Values estimated by a neural network for known or invented materials (not first-principles results)

When ReTcB4 [Pmma] is calculated with ML-DFT (PBEsol), the bulk modulus is 333 GPa.

We ran ML-DFT (r2SCAN) on the Ti2Ni3 (210) surface [P4/m] and found that its work function is 4.15 eV.

When the (110) surface of ThRu4P12 [Im-3] is calculated with an ML model of the study of adsorption in HSE06+D4 (starting from r2SCAN+rVV10's structures), the adsorption energy of O by HSE06+D4 is -0.68 eV.

When Y2MgNi2 [Immm] is calculated with ML-DFT (r2SCAN), the resistivity at 300 K is 28.9 μΩ cm.

We ran ML-r2SCAN+rVV10 on ScTa3O9 [P21/m] and found that its shear modulus is 83 GPa.

When the SrCoSb2 (20-1) surface [P21/m] is calculated with an ML model of the study of adsorption in HSE06 (starting from r2SCAN+rVV10's structures), the adsorption energy of CO by HSE06 is -1.46 eV.

When non-crystalline Zr0.59Al0.22Si0.15Hf0.04Ox is calculated with ML-r2SCAN with HSE06's shift (remark: a learned potential made the glass; this method failed a lab check), the estimated Tauc gap is 5.34 eV.

When the (001) surface of HfTaC [Imma] is calculated with ML-DFT (PBEsol), the surface energy is 2.63 J/m2.

We ran an ML model of a learned potential on non-crystalline Ga–Ge–Si–Te (7 at.% Ga, 7 at.% Ge, 55 at.% Si and 31 at.% Te) and found that its density is 4.22 g/cm³.

We ran ML-r2SCAN+rVV10 on the InS homobilayer (remark: this method failed a lab check) and found that its work of separation is 0.244 J/m².

We ran ML-r2SCAN+rVV10 with HSE06 band edges on an orthorhombic Ta3N5(001)/orthorhombic MgB4(100) heterostructure and found that its valence offset (film less substrate) is -2.46 eV.

We ran ML-hybrid DFT (HSE06) on Na4Mn5O12 [C2/c] and found that its estimated band gap is 3.24 eV.